# A fitted model's guesses (not calculations)

| formula | theory | remark | tensile modulus [GPa] |
|---|---|---|---|
| amorphous Zr-Ge-Ga-O (cation ratio Zr:Ge:Ga = 56:27:17) | ML-r2SCAN+rVV10 | a learned potential made the glass | 114 |
| amorphous Zn-Sn-Ga-O (cation ratio Zn:Sn:Ga = 52:34:14) | ML-r2SCAN+rVV10 | a learned potential made the glass | 112 |